Crystal	Space group	Method	Remark	Result
In0.1875Al0.75Ga0.0625As0.9375P0.0625/GaAs on GaAs(001)	-	ML-HSE06 with spin–orbit coupling	this method failed a lab check	valence band discontinuity ΔE<sub>v</sub> (positive if higher in In<sub>0.1875</sub>Al<sub>0.75</sub>Ga<sub>0.0625</sub>As<sub>0.9375</sub>P<sub>0.0625</sub>) -0.39 eV
PbSn<sub>3</sub>BTe<sub>5</sub>	R3m	ML-r2SCAN+rVV10	-	estimated E<sub>gap</sub> 0.00 eV